Estimates for ideal, clean interfaces

ML-estimated r2SCAN+rVV10 predicts that cubic CuCl(100) with a monoclinic YTaO<sub>4</sub>(001) overlayer has a work of separation W<sub>sep</sub> of 0.9 J/m2. ML-estimated r2SCAN+rVV10 predicts that Fm-3m Ag(110) on Pm-3m TiIr3(110) has a work of separation W<sub>sep</sub> of 2.9 J/m2. ML-estimated r2SCAN+rVV10 gives tetragonal CdGeAs<sub>2</sub>(100) with a hexagonal WC(10-10) overlayer (remark: this method failed a lab check: work of separation) a work of separation W<sub>sep</sub> of 1.8 J/m2. ML-estimated r2SCAN+rVV10 gives orthorhombic CaNb<sub>2</sub>O<sub>6</sub>(100) with a hexagonal ZnO(11-20) overlayer a work of separation W<sub>sep</sub> of 1.2 J/m2. ML-estimated r2SCAN+rVV10 gives cubic SrSe(100) with a cubic TbMg(111) overlayer (remark: this method failed a lab check: work of separation) a work of separation W<sub>sep</sub> of 0.9 J/m2. ML-estimated r2SCAN+rVV10 gives orthorhombic K<sub>2</sub>SO<sub>4</sub>(001) with a tetragonal ThCl<sub>4</sub>(100) overlayer a work of separation W<sub>sep</sub> of 0.2 J/m2. ML-estimated r2SCAN+rVV10 predicts that rhombohedral AlF<sub>3</sub>(01-12) with a rhombohedral TeO<sub>3</sub>(01-12) overlayer has a work of separation W<sub>sep</sub> of 2.5 J/m2. ML-estimated r2SCAN+rVV10 predicts that orthorhombic PdP<sub>2</sub>O<sub>6</sub>(010) with a W(110) [Im-3m] overlayer (remark: this method failed a lab check: work of separation) has a work of separation W<sub>sep</sub> of 1.4 J/m2.